Properties predicted by machine learning for possibly hypothetical materials.

[ML-r2SCAN] Ba2Ag2ThS5 (C2/m), (100) surface, from the bulk band edges: ionization energy = 4.90 eV
[ML-r2SCAN] monoclinic Ca3Al3N5 (Cm), (100) surface plane, from the bulk band edges: ionization energy = 3.34 eV
[ML-HSE06] Mn4Se3S (Pmn21), (010) surface, from the bulk band edges: ionization energy = 6.69 eV
[ML-HSE06] monoclinic TlCaO2Cl (P2_1/m), (10-3) surface plane, from the bulk band edges: ionization energy = 7.31 eV